Surrogate-model predictions

Crystal, Case, Functional, Result
4H-SiC, first-neighbour pair formed by Pt substituting for Si and a single B atom replacing C, ML-HSE06, binding energy at E_F = mid-gap 0.71 eV
polar orthorhombic HfO2, Si_O–V_O pair carrying total charge 0, ML-r2SCAN, activation energy for migration 2.25 eV